Neural-network predictions for known or invented materials (not simulated directly)

With ML-r2SCAN meta-GGA, we obtain for LaPdAg4 [F-43m] a rigidity modulus of 27.2 GPa. With ML-r2SCAN+U, we obtain for MgCo2PtO5 [Imma] a rigidity modulus of 54 GPa. With ML-r2SCAN+U, we obtain for Hf6Co3Te5O10 [P-3] a rigidity modulus of 31.6 GPa. With ML-r2SCAN meta-GGA, we obtain for Sc5Tl6 [P4/mmm] a rigidity modulus of 27.5 GPa. Calculations on Cu3NiO4 [P1] with ML-r2SCAN+U yield a rigidity modulus of 47.8 GPa. With ML-r2SCAN+rVV10, we obtain for CdGeAsP [Cc] a rigidity modulus of 35.0 GPa. Calculations on ScAg3IBr2Cl3 [C2/m] with ML-r2SCAN meta-GGA yield a rigidity modulus of 6.5 GPa. Calculations on Lu8Zr3TaN4 [Immm] with ML-DFT (PBEsol) yield a rigidity modulus of 62 GPa.